Surrogate-model predictions

We ran ML-HSE06 on Sb on Ca's site next to interstitial N in fluorite CaF2 and found that its energy released by the reaction Sb_Ca(+1) + N_i(+1) → Sb_Ca–N_i(+2) is -0.07 eV.
When Ge on B's site next to Si on B's site in cubic BAs (F-43m) is calculated with estimated HSE06, the charge-neutral pair binding energy is -0.35 eV.
When Cu at an interstitial site adjacent to the Al-on-Ge substitution in germanium is calculated with estimated HSE06, the energy lowering upon pairing, Al_Ge(-1) + Cu_i(+1) → Al_Ge–Cu_i(0) is 0.42 eV.
We ran estimated HSE06 on the F_O-Co_i complex in o-HfO2 (Pca21) and found that its neutral binding energy is 1.03 eV.
When the Ge_Si-Te_Si complex in 4H-SiC is calculated with ML-HSE06, the energy lowering upon pairing, Ge_Si(0) + Te_Si(0) → Ge_Si–Te_Si(0) is -0.05 eV.
We ran surrogate HSE06 on a vacancy on the Al site beside an I_N substitution in wurtzite AlN and found that its energy lowering upon pairing, I_N(+2) + v_Al(-2) → I_N–v_Al(0) is 4.92 eV.
When an iron atom at an interstitial site next to a hydrogen atom at an interstitial site in sphalerite ZnTe is calculated with ML-predicted HSE06, the Fermi-level-dependent binding energy at mid-gap is 0.54 eV.
We ran ML-estimated HSE06 on As substituting for N as a nearest neighbour of Nb occupying one Ga site in wurtzite GaN and found that its binding energy with the Fermi level at mid-gap is 0.25 eV.
We ran ML-HSE06 on the Ca-on-Zn substitution next to the Zn vacancy in InGaZnO4 (P2/m) (an ordered alloy) and found that its binding energy (positive if they attract) (Ca_Zn(0) + v_Zn(+1) → Ca_Zn–v_Zn(+1)) is 0.4 eV.
We ran ML-predicted HSE06 on a Ga atom occupying a Mg site next to P replacing an O atom in rock-salt MgO and found that its binding energy of the complex formed via Ga_Mg(+1) + P_O(+3) → Ga_Mg–P_O(+4) is -0.63 eV.
When the Zr_In substitutional defect paired with one Fe atom in place of a host In atom at nearest-neighbour distance in c-In2O3 is calculated with surrogate HSE06, the charge-conserving binding energy for Fe_In(+1) + Zr_In(+1) → Fe_In–Zr_In(+2) is -0.18 eV.
When the first-neighbour pair formed by one F atom in place of a host O atom and interstitial Cl in wurtzite ZnO is calculated with ML-predicted HSE06, the reaction energy gain for F_O(+1) + Cl_i(+1) → F_O–Cl_i(+2) is -0.47 eV.
We ran ML-estimated HSE06 on the O_i defect with Zr occupying one Ga site as its nearest neighbour in zinc-blende GaP and found that its charge-conserving binding energy for Zr_Ga(-1) + O_i(0) → Zr_Ga–O_i(-1) is 0.46 eV.
When the H_i defect immediately neighbouring the Nb-on-La substitution in hexagonal La2O3 is calculated with ML-HSE06, the fixed-charge binding energy (q = 0) is 0.64 eV.
When the nearest-neighbour configuration of one Sc atom in place of a host Ge atom and the Ca-on-Ge substitution in rutile GeO2 (P42/mnm) is calculated with ML-HSE06, the binding energy (positive if they attract) (Ca_Ge(+1) + Sc_Ge(0) → Ca_Ge–Sc_Ge(+1)) is 1.18 eV.
We ran estimated HSE06 on Li on Si's site next to Sn on Si's site in α-quartz SiO2 (P3221) and found that its complex binding energy, Li_Si(-2) + Sn_Si(0) → Li_Si–Sn_Si(-2) is 0.55 eV.
We ran ML-HSE06 on a Ni_i interstitial beside Ge on the Al site in θ-Al2O3 and found that its binding energy in the neutral charge state is 0.75 eV.
We ran estimated HSE06 on a complex of phosphorus replacing an oxygen atom and substitutional strontium on the zirconium sublattice in monoclinic ZrO2 and found that its binding energy (Fermi level at the host's own trapped hole's level) is 0.61 eV.
We ran estimated HSE06 on C on O's site next to a vacancy of O in antiferrodistortive SrTiO3 and found that its neutral-state association energy is 1.72 eV.
We ran ML-predicted HSE06 on Mg on Ga's site next to Se on O's site in beta-Ga2O3 (C2/m) and found that its binding energy (positive if they attract) (Mg_Ga(+1) + Se_O(+4) → Mg_Ga–Se_O(+5)) is 3.25 eV.
We ran surrogate HSE06 on a nearest-neighbor pair of a Li_i interstitial and a Zn atom occupying a Sn site in litharge-type SnO and found that its binding energy, neutral complex from neutral partners is 0.7 eV.
When the S-on-Mo substitution with an extra Mn atom between lattice sites as its nearest neighbour in bulk 2H-MoS2 is calculated with estimated HSE06, the complex binding energy with E_F at mid-gap is 2.06 eV.
We ran ML-HSE06 on the 1NN complex of Zn occupying one Si site with the Au_Si substitutional defect in diamond cubic Si and found that its association energy for Au_Si(0) + Zn_Si(-2) → Au_Si–Zn_Si(-2) is 1.12 eV.
We ran surrogate HSE06 on a vacant Zn site next to a Cu interstitial in zinc-blende ZnS and found that its binding energy with pair and constituents neutral is 4.3 eV.
When the As_Si-I_N pair in β-Si3N4 is calculated with ML-HSE06, the binding energy of the 0 complex is 2.54 eV.
We ran ML-HSE06 on In on Ga's site next to Zr on Ga's site in zinc-blende GaAs and found that its defect-pair binding energy for In_Ga(0) + Zr_Ga(+1) → In_Ga–Zr_Ga(+1) is 0 eV.
We ran ML-HSE06 on the Ga_W-N_i pair in 2H-WSe2 and found that its binding energy (attraction positive) for Ga_W(-1) + N_i(+2) → Ga_W–N_i(+1) is 1.62 eV.
We ran estimated HSE06 on Ge on Si's site next to S on O's site in orthorhombic Si2N2O and found that its fixed-charge binding energy for Ge_Si(0) + S_O(+1) → Ge_Si–S_O(+1) is 0.44 eV.
When substitutional Cd on the C site as a nearest neighbour of the Ge_C substitutional defect in C (Fd-3m) is calculated with ML-predicted HSE06, the neutral complex dissociation energy is 1.48 eV.
When a nearest-neighbor pair of a W_B substitution and C substituting for B in bulk hexagonal BN is calculated with surrogate HSE06, the binding energy of the pair in charge state -2 is 1.24 eV.
When an extra, interstitial Be atom next to a Na_i interstitial in zinc-blende InP (F-43m) is calculated with ML-predicted HSE06, the pair binding energy (Be_i(0) + Na_i(+1) → Be_i–Na_i(+1)) is 0.25 eV.
When the Se_O-V_O pair in rutile SnO2 is calculated with ML-estimated HSE06, the binding energy for all-neutral constituents is 0.56 eV.